Compound  Space group  Functional  High-frequency dielectric constant
Cs2AgSb  I4/mcm  ML-HSE06 hybrid DFT  6.25
EuCrF6  I-4m2  ML-r2SCAN+U and HSE06  2.43